Crystal	Symmetry	Theory	Remark	ω_max(Γ) [cm^-1]
MnSc3O6	R-3	ML-r2SCANh	without LO-TO splitting	684
CeNiAs	P-6m2	ML-r²SCAN	without LO-TO splitting	235